ML-r²SCAN+rVV10 gives a-Sn0.33Se0.67 (remark: a learned potential made the glass) a tensile modulus of 23 GPa.

ML-HSE06 + SOC gives AlAs/CdS0.75Se0.25 grown on AlAs0.6875Sb0.3125(001) (remark: this method failed a lab check) a conduction band offset of CdS0.75Se0.25 with respect to AlAs of -0.8 eV.